ML-DFT-r2SCAN predicts that the Mn–Sb antisite pair in hexagonal Mn3Sb (space group P63/mmc, no. 194) (charge: 0) has a close anti-site pair energy of 1.8 eV.
ML-DFT-r2SCAN predicts that the Co–Ni antisite pair in orthorhombic NiCoP (space group Pnma, no. 62) (charge: 0) has a close anti-site pair energy of 0.5 eV.
ML-DFT-r2SCAN predicts that the Cu–Hg antisite pair in orthorhombic Cu2HgGeS4 (space group Pmn21, no. 31) (charge: 0) has a close anti-site pair energy of 0.3 eV.
ML-DFT-r2SCAN predicts that Au and Pd on each other's sites in PdAu (space group P63/mmc) (charge: 0) has a close anti-site pair energy of 0.3 eV.
ML-DFT-r2SCAN gives the Zn–Rh antisite pair in orthorhombic RhZn3 (space group Pnma, no. 62) (charge: 0) a close anti-site pair energy of 1.0 eV.
ML-DFT-r2SCAN predicts that the Ni–Sn antisite pair in tetragonal Co8Ni23Sn (space group P4/mmm, no. 123) (charge: 0) has a close anti-site pair energy of -0.1 eV.
ML-DFT-r2SCAN gives the Sn–Si antisite pair in orthorhombic ordered Si0.5Sn0.5N (space group Pna21, no. 33) (charge: 0) a close anti-site pair energy of 4.2 eV.
ML-DFT-r2SCAN predicts that the Ni–V antisite pair in cubic VNi3 (space group Pm-3m, no. 221) (charge: 0) has a close anti-site pair energy of 0.4 eV.
ML-r2SCAN+rVV10 gives In and Te on each other's sites in In2Te5 (space group Cc) (charge: 0) a close anti-site pair energy of 1.6 eV.
ML-DFT-r2SCAN gives Ta and Nb on each other's sites in TaNbO5 (space group P21/c) (charge: 0) a close anti-site pair energy of 0.0 eV.
ML-DFT-r2SCAN gives the Cr–Fe antisite pair in monoclinic FeCr2Te4 (space group C2/m, no. 12) (charge: 0) a close anti-site pair energy of 0.2 eV.
ML-DFT-r2SCAN predicts that the V–Ta antisite pair in tetragonal TaV2 (space group I4/mmm, no. 139) (charge: 0) has a close anti-site pair energy of 0.1 eV.